{"compound": "cubic KZnF3", "space_group": "Pm-3m, #221", "method": "ML-r2SCAN+U and HSE06", "ionic dielectric constant": 6}
{"compound": "orthorhombic BiYSe3", "space_group": "Pnma, #62", "method": "ML-r2SCAN and r2SCAN+rVV10", "ionic dielectric constant": 18}
{"compound": "Na4TlGaSe6", "space_group": "I-42m", "method": "ML-r2SCAN and r2SCAN+rVV10", "ionic dielectric constant": 9}
{"compound": "tetragonal Mg2Tl2TiS4", "space_group": "I-42m, #121", "method": "ML-r2SCAN", "ionic dielectric constant": 11}